Estimates, from a fitted model

Columns: ML-estimated bandgap [eV]; ML-estimated average volume per atom [Å³]; ML-estimated ΔH_f [eV/atom]; ML-estimated highest optical mode frequency [cm⁻¹]
LuIn3S5.28Se0.72: 1.6, 23, -1.12, 346
Br$_{4}$C$_{2}$N$_{4}$Zn: 4.3, 23, 0.10, 2052
RbLaSiTe4: 1.8, 37, -1.05, 351
MgSn$_{0.2}$In$_{0.8}$N$_{2}$: 2.2, 12.4, -0.50, 689
ZnNa$_{7}$As$_{3}$: 1.1, 25, -0.53, 260
Na$_{0.3}$K$_{0.7}$AsSe$_{2}$: 1.9, 29, -0.65, 280
BiFeY$_{6}$O$_{12}$: 2.5, 14.0, -3.27, 683
Rb0.96Cu0.04TbO2 (space group R-3m): 3.8, 17.4, -2.95, 503
Ag$_{2}$InAlSe$_{4}$: 1.9, 26, -0.59, 356
PdCs$_{2}$S$_{2}$: 1.8, 30, -1.07, 349
InSb$_{0.01}$P$_{0.99}$: 1.3, 25, -0.35, 319
CrO$_{3}$Y$_{0.05}$Yb$_{0.95}$: 2.4, 10.7, -3.09, 680
EuLiAsS$_{4}$: 1.7, 23, -1.17, 435
NaInS$_{0.3}$Se$_{1.7}$ (space group R$\bar{3}$m): 2.5, 24, -0.98, 245
GdNb0.01V0.99O4 (space group I41/amd): 3.8, 13.7, -3.16, 881
Er2Cu5AsSe8: 1.1, 21, -0.79, 248
Fe$_{0.99}$Ni$_{0.01}$BiO$_{3}$: 2.3, 12.9, -1.47, 640
SnTe$_{0.02}$Se$_{0.98}$: 0.8, 27, -0.44, 165
CoCsP$_{3}$O$_{9}$: 4.1, 14.7, -2.35, 1254
Ti$_{0.82}$V$_{0.18}$O$_{2}$ (space group I4$_{1}$/amd): 2.0, 11.0, -3.13, 812
Mn5(AlO3)3F: 4.9, 11.0, -2.73, 730
LaYMo2O7: 0.73, 12.7, -2.90, 779
cobalt monochloride (CoCl): 2.5, 18.7, -0.71, 294
Ti$_{1.8}$MgGe$_{0.2}$O$_{5}$: 3.5, 11.4, -3.17, 810
Al$_{6}$CsBI$_{14}$: 3.1, 40, -0.77, 619
KTi0.72W1.28O6: 3.3, 14.4, -2.54, 1016
Cu0.3Ag0.7I: 2.9, 32, -0.34, 137
Bi$_{0.46}$Sb$_{1.54}$Se$_{2.61}$S$_{0.39}$: 1.0, 27, -0.26, 253
BiBaBrO$_{2}$: 3.5, 23, -2.12, 530
AlP$_{0.43}$Sb$_{0.57}$: 1.7, 25, -0.46, 422
ZrS$_{1.8}$O$_{0.2}$: 1.9, 21, -1.93, 441
Cs$_{0.2}$Tl$_{3.8}$CdI$_{6}$: 2.8, 38, -0.70, 121